| crystal | space group | theory | result |
|---|---|---|---|
| In₆Sr₂P₅ | I4/mmm, tetragonal | ML-DFT-r2SCAN | G 25 GPa |
| ScZrCa₂N₄ | P2/m, monoclinic | ML-DFT-r2SCAN | estimated band gap E_g 0.0 eV |
| AuMo(100) | P4/mmm, tetragonal | ML-DFT-r2SCAN | surface formation energy 1.9 J m-2 |
| SnMo₄B₄(100) | P4̄m2, tetragonal | an ML model of the study of adsorption in HSE06 (starting from r2SCAN's structures) | adsorption energy E_ads of CO calculated with the HSE06 hybrid functional -1.8 eV |